Output of a DFT surrogate for possibly hypothetical materials

Calculations on Bi2AlS2BrI4 in P42nm with ML-r²SCAN + SOC yield a bandgap (r2SCAN, SOC included) of 1.05 eV.

Calculations on Lu2Ge2O7 in Fd-3m, cubic with ML-r²SCAN + SOC yield a bandgap (r2SCAN, SOC included) of 4.12 eV.

Calculations on Tl2RuF6 in C2/m, monoclinic with ML-r²SCAN + SOC yield a bandgap (r2SCAN, SOC included) of 0.64 eV.

Calculations on K2AlF5 in P4/mmm with ML-r²SCAN + SOC yield a bandgap (r2SCAN, SOC included) of 7.46 eV.

With ML-r²SCAN + SOC, we obtain for C7H5ClN2S in P-1, triclinic a bandgap (r2SCAN, SOC included) of 2.77 eV.

With ML-r²SCAN + SOC, we obtain for ordered CaZr0.5Ti0.5O3 in Fm-3m, cubic a bandgap (r2SCAN, SOC included) of 2.95 eV.

With ML-r²SCAN + SOC, we obtain for Cs6V2SeS3O4 in P-1, triclinic a bandgap (r2SCAN, SOC included) of 2.32 eV.

With ML-r²SCAN + SOC, we obtain for Si8H7CdFO6 in P-1, triclinic a bandgap (r2SCAN, SOC included) of 3.12 eV.

With ML-r²SCAN + SOC, we obtain for ordered K0.75Li0.25Ge in Pnma, orthorhombic a bandgap (r2SCAN, SOC included) of 1.53 eV.

Calculations on LaPrHf2Se2O5 in R3m, rhombohedral with ML-r²SCAN + SOC (remark: 4f levels left out) yield a bandgap (r2SCAN, SOC included) of 2.28 eV.

With ML-r²SCAN + SOC, we obtain for K2Sr2WO6 in R-3, rhombohedral a bandgap (r2SCAN, SOC included) of 3.75 eV.

With ML-r²SCAN + SOC, we obtain for Ba3H13C9N3O4 in P-1, triclinic a bandgap (r2SCAN, SOC included) of 4.12 eV.

Calculations on BaZnBrN in R-3m, rhombohedral with ML-r²SCAN + SOC yield a bandgap (r2SCAN, SOC included) of 1.61 eV.

Calculations on Ra5OS4 in I4 with ML-r²SCAN + SOC yield a bandgap (r2SCAN, SOC included) of 2.55 eV.

Calculations on PdSi4O9N2 in P-1 with ML-r²SCAN + SOC yield a bandgap (r2SCAN, SOC included) of 2.02 eV.

Calculations on Ra2GaPaO6 in Fm-3m, cubic with ML-r²SCAN + SOC yield a bandgap (r2SCAN, SOC included) of 3.30 eV.